Neural-network predictions for possibly hypothetical materials (not first-principles results).

ML-HSE06 + spin-orbit coupling run on junction between In₀.₈₁₂₅Ga₀.₁₈₇₅As and AlAs₀.₉₃₇₅Sb₀.₀₆₂₅ on InP(001) (remark: this method failed a lab check) finished: conduction band step from In₀.₈₁₂₅Ga₀.₁₈₇₅As to AlAs₀.₉₃₇₅Sb₀.₀₆₂₅ = 0.77 eV
ML-r2SCAN run on InGa₄Sb₂Te₃P [P4̄m2], (112) slab finished: ionization potential = 5.09 eV
an ML model of the study of adsorption in HSE06 (starting from r²SCAN's structures) run on ScCu₂Au [I4/mmm], (103) slab finished: HSE06 adsorption energy of H = -0.52 eV
ML-r2SCAN run on Ti₄CuGa₅ [P4/m] finished: compression modulus = 125 GPa
ML-r2SCAN run on Sc2TaCO2 [P63/mmc] finished: predicted E_gap = 0.00 eV
ML-HSE06 + spin-orbit coupling run on junction between GaAs and Zn₀.₆₈₇₅Mg₀.₃₁₂₅Se on Hg₀.₃₇₅Mg₀.₆₂₅S(001) (remark: this method failed a lab check) finished: valence band step from Zn₀.₆₈₇₅Mg₀.₃₁₂₅Se to GaAs = 1.23 eV
ML-RPBE run on Zr₂Ga₅Co₂Os [P4/mmm], (112) slab finished: DFT-RPBE adsorption energy E_ads of H = -0.71 eV
ML-r2SCAN run on Ba3Zn2O5 [Pbcn] (remark: without LO-TO splitting) finished: maximum zone-center phonon frequency (no LO-TO splitting) = 566 cm-1
ML-r²SCAN+rVV10 with HSE06 band edges run on tetragonal Ba₄As₂O(001) on a wurtzite-derived Zn₂PN₃(100) substrate finished: valence band step from Zn₂PN₃ to Ba₄As₂O = 1.58 eV
ML-r2SCAN run on Hf3TaC3N [Pm-3m] finished: modulus of rigidity = 214 GPa
ML-r²SCAN with HSE06's shift run on aluminum silicon zirconium oxynitride glass (Al₀.₅₇Si₀.₃Zr₀.₁₃O₁.₀₈₃N₀.₄₂₁) (remark: a learned potential made the glass; this method failed a lab check) finished: predicted E_Tauc = 4.30 eV
ML-r2SCAN run on AgHg₃ [Pm3̄m] finished: heat of formation = 0.05 eV per atom
ML-r²SCAN+rVV10 run on Ca₂In₄As₃P [P3m1] finished: predicted E_gap = 0.44 eV
ML-r2SCAN run on NaIn₃Se₅ [Pbam] finished: predicted E_gap = 1.15 eV
an ML model of a dielectric-dependent hybrid + spin-orbit coupling run on junction between β-Al₀.₇₅Ga₁.₂₅O₃ and β-AlIn₀.₅Ga₀.₅O₃ on β-AlGaO₃(010) (remark: this method failed a lab check) finished: valence band step from β-AlIn₀.₅Ga₀.₅O₃ to β-Al₀.₇₅Ga₁.₂₅O₃ = -0.01 eV
an ML model of a dielectric-dependent hybrid + spin-orbit coupling run on junction between β-Al₀.₇₅In₀.₅Ga₀.₇₅O₃ and β-Al₀.₇₅In₀.₂₅GaO₃ on β-Al₀.₂₅In₀.₂₅Ga₁.₅O₃(2̄01) (remark: this method failed a lab check) finished: valence band step from β-Al₀.₇₅In₀.₂₅GaO₃ to β-Al₀.₇₅In₀.₅Ga₀.₇₅O₃ = 0.22 eV